Estimates for ideal, clean interfaces

We ran ML-estimated r²SCAN+rVV10 on the PdCu₃(100)/ZrW₂(110) interface and found that its work of separation is 4.3 J m-2.
We ran ML-estimated r²SCAN+rVV10 on the Bi₂Al₄O₉(100)/SrSnO₃(001) interface and found that its work of separation is 0.8 J m-2.
We ran ML-estimated r²SCAN+rVV10 on the Pd(111)/Ti₃AlN(111) interface and found that its work of separation is 5.3 J m-2.
We ran ML-estimated r²SCAN+rVV10 on Fe(110) on LaInO3(100) (orthorhombic perovskite structure) (remark: this method failed a lab check: a work of adhesion's change between two substrates) and found that its work of separation is 2.1 J m-2.
We ran ML-estimated r²SCAN+rVV10 on the PrCd(100)/CdF₂(110) interface (remark: this method failed a lab check: work of separation) and found that its work of separation is 2.6 J m-2.
We ran ML-estimated r²SCAN+rVV10 on Fm-3m HfB12(110) on Pnma NiSi(111) and found that its work of separation is 3.9 J m-2.
When Cmc21 SrBi2Ta2O9(110) on Fdd2 PdF4(110) is calculated with ML-estimated r²SCAN+rVV10, the work of separation is 1.9 J m-2.
We ran ML-estimated r²SCAN+rVV10 on the Zr₂Ni(110)/AuZn(110) interface and found that its work of separation is 3.4 J m-2.
We ran ML-estimated r²SCAN+rVV10 on the TaB(111)/MnF₂(101) interface (remark: this method failed a lab check: work of separation) and found that its work of separation is 1.8 J m-2.
When the TaO₂(110)/Ni₂Ge(100) interface is calculated with ML-estimated r²SCAN+rVV10, the work of separation is 1.5 J m-2.
When the MgAu(110)/TiO₂(100) [P4₂/mnm] interface is calculated with ML-estimated r²SCAN+rVV10 (remark: this method failed a lab check: work of separation), the work of separation is 1 J m-2.
When P2/c InNbO4(010) on Pnma Sn2S3(001) is calculated with ML-estimated r²SCAN+rVV10, the work of separation is 0.4 J m-2.